BaTiO3/Ca0.5Pb0.5SnO3 on CaTiO3(001)
functional: an ML model of a dielectric-dependent hybrid+SOC
remark: this method failed a lab check
conduction band lineup (Ca<sub>0.5</sub>Pb<sub>0.5</sub>SnO<sub>3</sub> measured from BaTiO<sub>3</sub>): 0.96 eV

BiScO3/PbZr0.25Ti0.75O3 on LaIn0.25Y0.75O3(001)
functional: an ML model of a dielectric-dependent hybrid+SOC
remark: this method failed a lab check
conduction band lineup (PbZr<sub>0.25</sub>Ti<sub>0.75</sub>O<sub>3</sub> measured from BiScO<sub>3</sub>): -0.65 eV

β-AlGaO<sub>3</sub>/β-Ga<sub>2</sub>O<sub>3</sub> interface, strained to β-Al<sub>1.25</sub>In<sub>0.25</sub>Ga<sub>0.5</sub>O<sub>3</sub> (001)
functional: an ML model of a dielectric-dependent hybrid+SOC
remark: this method failed a lab check
conduction band lineup (β-Ga<sub>2</sub>O<sub>3</sub> measured from β-AlGaO<sub>3</sub>): -0.96 eV

β-Ga2O3/β-AlGaO3 on β-Al0.75Ga1.25O3(010)
functional: an ML model of a dielectric-dependent hybrid+SOC
remark: this method failed a lab check
conduction band lineup (β-AlGaO<sub>3</sub> measured from β-Ga<sub>2</sub>O<sub>3</sub>): 1.14 eV

β-(In<sub>x</sub>Ga<sub>1−x</sub>)<sub>2</sub>O<sub>3</sub> (x = 0.25)/β-(Al<sub>x</sub>Ga<sub>1−x</sub>)<sub>2</sub>O<sub>3</sub> (x = 0.25) interface, strained to β-AlGaO<sub>3</sub> (010)
functional: an ML model of a dielectric-dependent hybrid+SOC
remark: this method failed a lab check
conduction band lineup (β-Al<sub>0.5</sub>Ga<sub>1.5</sub>O<sub>3</sub> measured from β-In<sub>0.5</sub>Ga<sub>1.5</sub>O<sub>3</sub>): 1.11 eV

LaScO<sub>3</sub>/Ba<sub>0.5</sub>Pb<sub>0.5</sub>Zr<sub>0.75</sub>Ge<sub>0.25</sub>O<sub>3</sub> interface, strained to Sr<sub>0.5</sub>Pb<sub>0.5</sub>Zr<sub>0.25</sub>Hf<sub>0.75</sub>O<sub>3</sub> (001)
functional: an ML model of a dielectric-dependent hybrid+SOC
remark: this method failed a lab check
conduction band lineup (Ba<sub>0.5</sub>Pb<sub>0.5</sub>Zr<sub>0.75</sub>Ge<sub>0.25</sub>O<sub>3</sub> measured from LaScO<sub>3</sub>): -1.23 eV

β-Al<sub>1.25</sub>In<sub>0.5</sub>Ga<sub>0.25</sub>O<sub>3</sub>/β-(Al<sub>x</sub>Ga<sub>1−x</sub>)<sub>2</sub>O<sub>3</sub> (x = 0.625) interface, strained to β-Al<sub>0.25</sub>In<sub>0.5</sub>Ga<sub>1.25</sub>O<sub>3</sub> (−201)
functional: an ML model of a dielectric-dependent hybrid+SOC
remark: this method failed a lab check
conduction band lineup (β-Al<sub>1.25</sub>Ga<sub>0.75</sub>O<sub>3</sub> measured from β-Al<sub>1.25</sub>In<sub>0.5</sub>Ga<sub>0.25</sub>O<sub>3</sub>): 0.21 eV

KSbO3/LaAl0.5Y0.5O3 on AgTaO3(001)
functional: an ML model of a dielectric-dependent hybrid+SOC
remark: this method failed a lab check
conduction band lineup (LaAl<sub>0.5</sub>Y<sub>0.5</sub>O<sub>3</sub> measured from KSbO<sub>3</sub>): 3.95 eV

Ba<sub>x</sub>Sr<sub>1−x</sub>TiO<sub>3</sub> (x = 0.5)/BaHf<sub>x</sub>Ge<sub>1−x</sub>O<sub>3</sub> (x = 0.25) interface, strained to SrSnO<sub>3</sub> (001)
functional: an ML model of a dielectric-dependent hybrid+SOC
remark: this method failed a lab check
conduction band lineup (BaHf<sub>0.25</sub>Ge<sub>0.75</sub>O<sub>3</sub> measured from Ba<sub>0.5</sub>Sr<sub>0.5</sub>TiO<sub>3</sub>): -0.04 eV

β-Al<sub>0.25</sub>In<sub>0.25</sub>Ga<sub>1.5</sub>O<sub>3</sub>/β-Al<sub>1.25</sub>In<sub>0.5</sub>Ga<sub>0.25</sub>O<sub>3</sub> interface, strained to β-Al<sub>0.5</sub>Ga<sub>1.5</sub>O<sub>3</sub> (001)
functional: an ML model of a dielectric-dependent hybrid+SOC
remark: this method failed a lab check
conduction band lineup (β-Al<sub>1.25</sub>In<sub>0.5</sub>Ga<sub>0.25</sub>O<sub>3</sub> measured from β-Al<sub>0.25</sub>In<sub>0.25</sub>Ga<sub>1.5</sub>O<sub>3</sub>): 0.41 eV

K<sub>x</sub>Na<sub>1−x</sub>TaO<sub>3</sub> (x = 0.5)/AgTaO<sub>3</sub> interface, strained to CaHf<sub>0.75</sub>Ti<sub>0.25</sub>O<sub>3</sub> (001)
functional: an ML model of a dielectric-dependent hybrid+SOC
remark: this method failed a lab check
conduction band lineup (AgTaO<sub>3</sub> measured from K<sub>0.5</sub>Na<sub>0.5</sub>TaO<sub>3</sub>): 0.07 eV

NaTaO<sub>3</sub>/LaAl<sub>x</sub>Sc<sub>1−x</sub>O<sub>3</sub> (x = 0.5) interface, strained to SrTiO<sub>3</sub> (001)
functional: an ML model of a dielectric-dependent hybrid+SOC
remark: this method failed a lab check
conduction band lineup (LaAl<sub>0.5</sub>Sc<sub>0.5</sub>O<sub>3</sub> measured from NaTaO<sub>3</sub>): 2.23 eV

KTaO3/La0.5Bi0.5Al0.5Ga0.5O3 on KTa0.5Nb0.5O3(001)
functional: an ML model of a dielectric-dependent hybrid+SOC
remark: this method failed a lab check
conduction band lineup (La<sub>0.5</sub>Bi<sub>0.5</sub>Al<sub>0.5</sub>Ga<sub>0.5</sub>O<sub>3</sub> measured from KTaO<sub>3</sub>): 0.84 eV

β-Al<sub>0.5</sub>In<sub>0.25</sub>Ga<sub>1.25</sub>O<sub>3</sub>/β-Al<sub>1.25</sub>In<sub>0.25</sub>Ga<sub>0.5</sub>O<sub>3</sub> interface, strained to β-Al<sub>1.25</sub>In<sub>0.25</sub>Ga<sub>0.5</sub>O<sub>3</sub> (010)
functional: an ML model of a dielectric-dependent hybrid+SOC
remark: this method failed a lab check
conduction band lineup (β-Al<sub>1.25</sub>In<sub>0.25</sub>Ga<sub>0.5</sub>O<sub>3</sub> measured from β-Al<sub>0.5</sub>In<sub>0.25</sub>Ga<sub>1.25</sub>O<sub>3</sub>): 0.54 eV

BiSc0.75Al0.25O3/SrSnO3 heterojunction (substrate: SrTiO3(001))
functional: an ML model of a dielectric-dependent hybrid+SOC
remark: this method failed a lab check
conduction band lineup (SrSnO<sub>3</sub> measured from BiAl<sub>0.25</sub>Sc<sub>0.75</sub>O<sub>3</sub>): -0.31 eV

LaAlO<sub>3</sub>/LaScO<sub>3</sub> interface, strained to SrTiO<sub>3</sub> (001)
functional: an ML model of a dielectric-dependent hybrid+SOC
remark: this method failed a lab check
conduction band lineup (LaScO<sub>3</sub> measured from LaAlO<sub>3</sub>): 0.77 eV